Learned estimates of DFT results for materials that may not exist

With ML-r2SCAN+rVV10, we obtain for an Ag (111)/SiO$_{2}$ (0001) (quartz structure) stack a metal–substrate distance of 3.15 Å.
With ML-r2SCAN+rVV10, we obtain for a K (110)/Ta$_{2}$C (01−12) (anti-CdI2 type) stack a metal–substrate distance of 2.46 Å.